Surrogate-model predictions for known or invented materials (not calculations):

Within ML-r²SCAN, Ba2PtIrO6 (C2/m, No. 12) is found to have a C13 of 77 GPa.
Within ML-r2SCAN+U and HSE06, BaPd2F6 (P-31m) is found to have an intensity of the strongest IR band of 1076 km/mol.
NaTl(SO4)2 (C2/m, No. 12) was studied in ML-r2SCAN shifted to the HSE06 gap, where its Abbe number Vd equals 29.
Within ML-r2SCAN+U, CaMn2FeBr6F2 (P-3m1) is found to have an incompressibility K of 28 GPa.
Within ML-r²SCAN, Na2Zn3S4 (Ibam, No. 72) (evaluated at temperature T = 300 K) is found to have a lattice thermal diffusivity (D_lat) of 0.6 mm²/s.
LiNi2P3O10 (P2_1/m, No. 11) was studied in ML-r2SCAN+rVV10, where its highest phonon frequency ω_max equals 1288 cm⁻¹.
Within ML-r²SCAN, Zr6Hg6As10O43 (P4/m, No. 83) is found to have a vibrational Helmholtz energy A_vib at 600 K of -53 meV/atom.
CuPtTe4 (C2/m, No. 12) was studied in ML-r2SCAN+rVV10, where its absorptive part ε2 of the interband dielectric function averaged from 800 to 2500 nm equals 58.
Within ML-r²SCAN, PAlO3 (R32, No. 155) is found to have a largest effective e31 of a substrate-clamped film of 0.4 C m⁻².
Within ML-r²SCAN, ScIr4Si (P6/mmm, No. 191) is found to have a ρλ product along the least favorable axis of 16 ×10⁻¹⁶ Ω m².
Within ML-r²SCAN, AcMnCr6N5 (Cm, No. 8) is found to have an E(lowest non-FM order) − E(FM) of -266 meV per magnetic atom.
Within ML-r²SCAN, a neutral Ni-site vacancy in Ni3Ge4Pt2 (Cc, No. 9) is found to have a change in total supercell magnetisation on introducing a vacancy of 0.00 μB.